These calculated values have been blurred a little, so none is exact

Q: What does approximate HSE06 give for a Ta–In defect pair (Ta(Hf)–In(Hf)) in monoclinic hafnium oxide?
A: The pairing energy for In(Hf)^{0} + Ta(Hf)^{+} ⇌ (In(Hf)-Ta(Hf))^{+} (energy released on pairing) is 0.61 eV.